Q: What does ML-r²SCAN with HSE06 band edges give for Nb3Sn on AlN(10-10) (remark: this method failed a lab check)?
A: The hole barrier is 3.08 eV.

Task: estimate the ML-r²SCAN with HSE06 band edges result for β-Ga2O3(-201) contacted by WSi2 (remark: this method failed a lab check).
Answer: hole barrier 4.22 eV

Q: What does ML-r²SCAN with HSE06 band edges give for Si(111) contacted by LaZn5, with Al segregated at the interface (remark: this method failed a lab check)?
A: The hole barrier is 0.64 eV.

Task: estimate the ML-r²SCAN with HSE06 band edges result for c-BN(001) contacted by NbH2 (remark: this method failed a lab check).
Answer: hole barrier 2.79 eV

Task: estimate the ML-r²SCAN with HSE06 band edges result for AlGaN2(10-10) contacted by LaZn4 (remark: this method failed a lab check).
Answer: hole barrier 2.35 eV

Q: What does ML-r²SCAN with HSE06 band edges give for Ge(110) contacted by PdGa5 (remark: this method failed a lab check)?
A: The hole barrier is -0.06 eV.

Q: What does ML-r²SCAN with HSE06 band edges give for VH2 on AlGaN2(000-1) (remark: this method failed a lab check)?
A: The hole barrier is 2.48 eV.

Task: estimate the ML-r²SCAN with HSE06 band edges result for Si(110) contacted by FeZn13 (remark: this method failed a lab check).
Answer: hole barrier 0.49 eV